compound, space group, case, functional, result
Sn1 Sr2, Pnma, for T = 300 K, ML-r²SCAN, frequency below which phonons contribute 90% of κL 94 cm^-1
Cd2 Mn4 N9 O3, P-31m, -, ML-r²SCAN, ρ_calc 4.99 g cm⁻³
Cu5 Mn1 Zn6, Immm, -, ML-r²SCAN, Poisson's ratio (μ) 0.353
Cs2 I4 K1 Tl1, P-1, -, ML-r2SCAN+rVV10 shifted to the HSE06 gap, α at 589 nm (direct transitions only) 0.0 per μm